According to ML-HSEsol, BaSrS2 in R-3m has a high-frequency dielectric constant of 4.26.
At the ML-r²SCAN+U and HSE06 level, monoclinic CoCaTeO₆ in C2 shows a high-frequency dielectric constant of 4.32.
At the ML-HSE06 level, monoclinic InLaBaSe₄ in P2₁/m shows a high-frequency dielectric constant of 6.09.
At the ML-r2SCAN level, triclinic CaMgAs₂O₇ in P1̄ shows a high-frequency dielectric constant of 3.03.
According to ML-HSE06, BaYAlTiO6 in Cm has a high-frequency dielectric constant of 4.36.
At the ML-r²SCAN and r²SCAN+rVV10 level, monoclinic C₂H₆KO₆P in P2₁/c shows a high-frequency dielectric constant of 2.33.
According to ML-r2SCAN, orthorhombic ZnMg₅N₄ in Pmmn has an ε_elec from r2SCAN of 5.29.
At the ML-r2SCAN level, SrSi4O9 in P-6c2 shows a high-frequency dielectric constant of 2.73.
At the ML-r2SCAN level, monoclinic AlTeO₃F in P2₁/c shows a high-frequency dielectric constant of 3.53.
According to ML-r²SCAN+U and HSE06, triclinic WZnLa₂N₆ in P1̄ has a high-frequency dielectric constant of 7.04.
According to ML-r2SCAN, Ti2In3Ga3P2N12 in P2/c has a high-frequency dielectric constant of 6.71.
At the ML-HSE06 level, monoclinic Zn₂O₄B in P2₁/c shows a high-frequency dielectric constant of 2.99.
According to ML-PBEsol+U, triclinic MoNb₄O₁₃ in P1 has a high-frequency dielectric constant of 5.49.
According to ML-HSEsol, tetragonal ZnCdP₄ in P4₁ has a high-frequency dielectric constant of 8.4.
At the ML-HSE06 level, trigonal SrO₂H₂ in P3̄m1 shows a high-frequency dielectric constant of 2.48.
At the ML-r2SCAN level, orthorhombic LuSeO₃Cl in Pnma shows a high-frequency dielectric constant of 3.21.
At the ML-r²SCANh level, trigonal Pt₃Mg₂O₈ in P31c shows a high-frequency dielectric constant of 5.32.
According to ML-r²SCANh, monoclinic B₂Te₄O₁₁ in P2₁/c has a high-frequency dielectric constant of 3.81.
According to ML-HSE06, orthorhombic LaPO₄ in Pnma has a high-frequency dielectric constant of 3.15.
According to ML-r2SCAN, triclinic Al₄Ga₂Cu₂TeSe₉ in P1 has an ε_elec from r2SCAN of 6.82.
According to ML-r²SCAN and r²SCAN+rVV10, orthorhombic TiZnBaSe₄ in Ama2 has a high-frequency dielectric constant of 5.73.
According to ML-HSE06, on the structure from r²SCAN+U, monoclinic ZnMn₂MgSi₄O₁₂ in C2/c has a high-frequency dielectric constant of 2.88.
According to ML-HSE06, HgSiB2Se6 in P1 has a high-frequency dielectric constant of 7.37.
According to ML-r2SCAN, trigonal Tl₂K₆GeSe₄O₁₄ in P3̄ has an ε_elec from r2SCAN of 3.08.